Crystal  Space group  Method  Result
CaCo2O3  Immm  ML-PBE0  total magnetic moment per atom 0.000 μB per atom
Ni2CrO2(LaO3)  Pbam  ML-r2SCAN+U  valence-band density-of-states effective mass 5.3 m0
RbP2ClO8  C2/m  ML-r2SCAN  estimated minimum direct band gap 3.06 eV
La2AgZn4Ge3  P-4m2  ML-r2SCAN  reflectance at 450 nm 54.1 %